Rough figures, taken from calculations and perturbed at random

At the approximate HSE06 level, the Mg(Hf)–Ta(Hf) pair in HfO2 [Pca21, No. 29] (remark: some electrons of Mg_Hf–Ta_Hf(-6) may be the host's own; Mg_Hf–Ta_Hf(-6) may not be converged; some electrons of Ta_Hf(-4) may be the host's own) shows a pair binding energy (energy cost of separating the pair) for (Mg(Hf)–Ta(Hf))^{6-} from Mg(Hf)^{2-} + Ta(Hf)^{4-} of -0.76 eV. According to approximate HSE06, the Nb(Zr)–F(i) pair in monoclinic ZrO2 (remark: Nb_Zr–F_i can rearrange into a lower defect; F_i can rearrange into a lower defect) has a pair binding energy (energy cost of separating the pair) for (Nb(Zr)–F(i))^{-} from Nb(Zr)^{0} + F(i)^{-} of 0.16 eV. At the approximate HSE06 level, the Be(Ga)–Zn(Ga) pair in monoclinic Ga2O3 shows a pair binding energy (energy cost of separating the pair) for neutral pair from neutral constituents of 0.68 eV. According to approximate HSE06, the Hf(Si)–H(i) pair in quartz (SiO2) [P3221, No. 154] has a pair binding energy (energy cost of separating the pair) for (Hf(Si)–H(i))^{-} from Hf(Si)^{0} + H(i)^{-} of 0.29 eV. According to approximate HSE06, the C(Si)–F(C) pair in 4H-SiC has a pair binding energy (energy cost of separating the pair) for (C(Si)–F(C))^{-} from C(Si)^{0} + F(C)^{-} of 2.61 eV. According to approximate HSE06, the Mg(Al)–Va(Al) pair in alpha-Al2O3 (remark: Mg_Al–v_Al can rearrange into a lower defect; v_Al can rearrange into a lower defect) has a pair binding energy (energy cost of separating the pair) for (Mg(Al)–Va(Al))^{2-} from Mg(Al)^{-} + Va(Al)^{-} of -0.39 eV. According to approximate HSE06, the N(S)–N(S) pair in 2H-WS2 [P63/mmc, No. 194] has a pair binding energy (energy cost of separating the pair) for neutral pair from neutral constituents of 0.77 eV. At the approximate HSE06 level, the Be(Ga)–Li(Ga) pair in wurtzite GaN [P63mc, No. 186] (remark: the host may rearrange around Be_Ga–Li_Ga(+1)) shows a pair binding energy (energy cost of separating the pair) for (Be(Ga)–Li(Ga))^{+} from Be(Ga)^{0} + Li(Ga)^{+} of 1.22 eV. According to approximate HSE06, the In(Ge)–Sn(Ge) pair in alpha-Ge has a pair binding energy (energy cost of separating the pair) for EF = Ev + Eg/2 of -0.09 eV. At the approximate HSE06 level, N on O's site next to Zr on In's site in bixbyite In2O3 [Ia-3] shows a pair binding energy (energy cost of separating the pair) for (N(O)–Zr(In))^{0} from N(O)^{-} + Zr(In)^{+} of 0.48 eV.